Machine-learning estimates for possibly hypothetical materials (not simulated directly):

triclinic Ca₃Ge₂B₆O₁₆ (P1̄), at a temperature of 300 K by ML-r²SCAN => lattice thermal conductivity in 100 nm grains 3.48 W/(m K)
monoclinic Na₂WO₃ (P2₁/c), at a temperature of 300 K by ML-r²SCAN => lattice thermal conductivity in 100 nm grains 3.86 W/(m K)
tetragonal K₂Ge₂Pt₂W₂O₁₅ (I4₁/a), at a temperature of 300 K by ML-r²SCAN => lattice thermal conductivity in 100 nm grains 1.55 W/(m K)
monoclinic SrP₅ (P2₁), at a temperature of 300 K by ML-r²SCAN => lattice thermal conductivity in 100 nm grains 1.10 W/(m K)
tetragonal Ga₂GeTe (I4̄2d), at a temperature of 300 K by ML-r²SCAN+rVV10 => lattice thermal conductivity in 100 nm grains 5.1 W/(m K)
tetragonal ordered CdGe₀.₅Si₀.₅As₂ (I4̄), at a temperature of 300 K by ML-r²SCAN+rVV10 => lattice thermal conductivity in 100 nm grains 2.75 W/(m K)
tetragonal MgGa₂ZrN₄ (I4̄2m), at a temperature of 300 K by ML-r²SCAN => lattice thermal conductivity in 100 nm grains 20.0 W/(m K)
GdCdO3 (Ama2), at 300 K by ML-r²SCAN => lattice thermal conductivity in 100 nm grains 2.51 W/(m K)